Machine-learning estimates for real and hypothetical materials (not calculations):

crystal; symmetry; theory; energy distance from the lowest conduction band to the next [eV]
B8H8N4O2Se; Cc; ML-r2SCAN+rVV10; 0.06
La3SiN3Se2; R-3; ML-r²SCAN; 0.09
Bi2O2(C4O4); C2/m; ML-r²SCAN; 0.33
Ca2HfO4; Cmmm; ML-r²SCAN; 0.95
Mg3BeSe4; I-42m; ML-r²SCAN; 0.55
CaAsO3; P1; ML-r²SCAN; 1.24
C12H16Cl2O3S; P-1; ML-r2SCAN+rVV10; 0.06
LiSr3BiO6; R-3c; ML-r²SCAN; 0.90